Neural-network predictions for known or invented materials:

According to ML-r2SCANh, SnTi2O6 [P42/mnm] (remark: without LO-TO splitting) has a highest zone-center phonon of 816 cm-1. According to ML-r²SCAN, Sr2MgGe2Pt3 [Pm] (remark: without LO-TO splitting) has a highest zone-center phonon of 254 cm-1. At the ML-r²SCAN level, C11H9BrN2O2 [P-1] (remark: without LO-TO splitting) shows a highest zone-center phonon of 3143 cm-1. At the ML-r²SCAN level, TiFeCo2 [Fm-3m] (remark: without LO-TO splitting) shows a highest zone-center phonon of 290 cm-1. According to ML-r2SCAN+rVV10, ordered SiAs0.75P0.25 [C2/m] (remark: without LO-TO splitting) has a highest zone-center phonon of 538 cm-1. According to ML-r²SCAN, SrNb2O6 [Pnma] (remark: without LO-TO splitting) has a highest zone-center phonon of 897 cm-1. According to ML-r2SCAN+rVV10, Y4SnS4 [C2/m] (remark: without LO-TO splitting) has a highest zone-center phonon of 297 cm-1. According to ML-PBEsol+U, Co2V2O7 (cobalt pyrovanadate) [C2/m] (remark: without LO-TO splitting) has a highest zone-center phonon of 931 cm-1. According to ML-HSEsol, Ga4SiTe4 [I-4] (remark: without LO-TO splitting) has a highest zone-center phonon of 398 cm-1. According to ML-r2SCAN+rVV10, K4La3YS8 [R-3m] (remark: without LO-TO splitting) has a highest zone-center phonon of 271 cm-1. At the ML-r²SCAN level, BaGeTeO6 [P312] (remark: without LO-TO splitting) shows a highest zone-center phonon of 707 cm-1. At the ML-r²SCAN level, KTa2AgF12 [Im-3m] (remark: without LO-TO splitting) shows a highest zone-center phonon of 706 cm-1.